Estimates for ideal, clean interfaces

With ML-r2SCAN+rVV10, we obtain for β-W(100) on top of Ag2BaSnSe4(001) (remark: this method failed a lab check: work of separation) a work of interfacial separation of 2.53 J m-2.
Calculations on OsP2(001) on top of Zr3GeO8(101) with ML-r2SCAN+rVV10 yield a work of interfacial separation of 2.04 J m-2.
With ML-r2SCAN+rVV10, we obtain for bcc W(100) on top of Nb2AlC(0001) a work of interfacial separation of 5.45 J m-2.
With ML-r2SCAN+rVV10, we obtain for MoB(001) on top of RbDyS2(10-11) (remark: this method failed a lab check: work of separation) a work of interfacial separation of 0.93 J m-2.
With ML-r2SCAN+rVV10, we obtain for NdSb(100) on top of BaS(100) (remark: this method failed a lab check: work of separation) a work of interfacial separation of 0.98 J m-2.
Calculations on Pm-3m FeCo(110) on F-43m GaAs(110) with ML-r2SCAN+rVV10 (remark: this method failed a lab check: work of separation) yield a work of interfacial separation of 2.38 J m-2.
With ML-r2SCAN+rVV10, we obtain for FeAl3Si2(001) on top of Ta2B(001) a work of interfacial separation of 4.33 J m-2.
With ML-r2SCAN+rVV10, we obtain for I4/mcm CoSn2(101) on P-3m1 TiTe2(0001) a work of interfacial separation of 0.56 J m-2.
Calculations on R-3c LaCuO3(01-12) on R3m KBrO3(11-20) with ML-r2SCAN+rVV10 (remark: this method failed a lab check: work of separation) yield a work of interfacial separation of 1.05 J m-2.
Calculations on KPrO2(10-14) on top of SrNb2O6(010) with ML-r2SCAN+rVV10 yield a work of interfacial separation of 1 J m-2.
With ML-r2SCAN+rVV10, we obtain for the interface between W(110) and VN(110) (remark: this method has passed no lab check, and failed one on pairs that react) a work of separation (WoS) of 4.5 J m-2.
Calculations on Ir(100) on top of CuAu(101) with ML-r2SCAN+rVV10 yield a work of interfacial separation of 3.87 J m-2.
With ML-r2SCAN+rVV10, we obtain for tetragonal MoO2(100) on top of Zr2Ni(101) a work of interfacial separation of 3.57 J m-2.
With ML-r2SCAN+rVV10, we obtain for TaSi2(10-11) on top of W2C(010) a work of interfacial separation of 4.5 J m-2.
With ML-r2SCAN+rVV10, we obtain for Nb(110) on BaSO4(100) (baryte structure) (remark: this method failed a lab check: a work of adhesion's change between two substrates) a work of separation (WoS) of 0.86 J m-2.
Calculations on the interface between V(110) and GaN(11−20) with ML-r2SCAN+rVV10 (remark: this method failed its lab check) yield a work of separation (WoS) of 3.43 J m-2.
Calculations on BaMoO3(111) on top of ZrS2(0001) with ML-r2SCAN+rVV10 (remark: this method failed a lab check: work of separation) yield a work of interfacial separation of 1.95 J m-2.
With ML-r2SCAN+rVV10, we obtain for Fm-3m PtIn2(110) on Immm Ti3B4(001) a work of interfacial separation of 2.4 J m-2.
With ML-r2SCAN+rVV10, we obtain for Ti2GaN(0001) on top of SnO(001) (remark: this method failed a lab check: work of separation) a work of interfacial separation of 1.77 J m-2.
Calculations on WSi2(001) on top of NaCl(110) with ML-r2SCAN+rVV10 (remark: this method failed a lab check: work of separation) yield a work of interfacial separation of 0.51 J m-2.
With ML-r2SCAN+rVV10, we obtain for KLaS2(10-14) on top of Cs2HgO2(001) a work of interfacial separation of 0.53 J m-2.
With ML-r2SCAN+rVV10, we obtain for KTbS2(10-14) on top of BaH2(100) a work of interfacial separation of 0.87 J m-2.
Calculations on ZrB12(110) on top of Hf(10-10) with ML-r2SCAN+rVV10 yield a work of interfacial separation of 5.12 J m-2.
Calculations on the interface between La(111) and W2C(111) with ML-r2SCAN+rVV10 (remark: this method has passed no lab check, and failed one on pairs that react) yield a work of separation (WoS) of 3.03 J m-2.
With ML-r2SCAN+rVV10, we obtain for tetragonal MoO2(101) on top of Ta2Si(112) a work of interfacial separation of 3.94 J m-2.
Calculations on I-42m Cu2HgSiTe4(001) on F-43m AlSb(100) with ML-r2SCAN+rVV10 yield a work of interfacial separation of 1.61 J m-2.
Calculations on C2/m TiO(201) on P6/mmm LaCu2(10-11) with ML-r2SCAN+rVV10 yield a work of interfacial separation of 2.04 J m-2.
Calculations on the interface between V(110) and RuB2(210) with ML-r2SCAN+rVV10 (remark: this method has passed no lab check, and failed one on pairs that react) yield a work of separation (WoS) of 5.3 J m-2.
With ML-r2SCAN+rVV10, we obtain for the interface between CuAu(101) and MoN(10−10) (remark: this method has passed no lab check, and failed one on pairs that react) a work of separation (WoS) of 2.17 J m-2.
Calculations on Nd2O2S(0001) on top of AgCuS(001) with ML-r2SCAN+rVV10 yield a work of interfacial separation of 1.03 J m-2.
With ML-r2SCAN+rVV10, we obtain for CoSi2(110) on top of HfRu(110) a work of interfacial separation of 4.12 J m-2.
Calculations on P21/m Ir4Si5(10-1) on P63/mmc Os(0001) with ML-r2SCAN+rVV10 yield a work of interfacial separation of 4.29 J m-2.